Estimated by a model fitted to DFT

* w-AlN, Se at a site normally held by N next to an interstitial Be atom: ML-HSE06 (remark: shallow levels aren't counted) position of the +3/+1 level above the VBM 3.1 eV
* β-SiC, Zn-on-C substitution immediately neighbouring a vacant C site: ML-predicted HSE06 (remark: shallow levels aren't counted) E(+1/0) − E_VBM 0.96 eV
* wurtzite ZnO, C_O substitutional defect and one Be atom in place of a host Zn atom on neighbouring sites: ML-predicted HSE06 (remark: shallow levels aren't counted) transition level above valence band (0/-1) 2.07 eV
* HfZrO4 in Pc, B on Zr's site next to Si on Zr's site, an ordered alloy: ML-predicted HSE06 (remark: shallow levels aren't counted) transition level for -1/-3 relative to the VBM 5.14 eV